Properties predicted by machine learning for possibly hypothetical materials (not simulated directly)

crystal & symmetry & system & method & result \\
\hline
CsPaTeO₆ & Imma, orthorhombic & neutral vacancy on the oxygen sublattice (V_O) & ML-HSE06 & change of the net moment by a vacancy -0.002 μB \\
Sc₃Cu₂ & I4/mmm, tetragonal & - & ML-r2SCAN & mean sound speed 3.33 km/s \\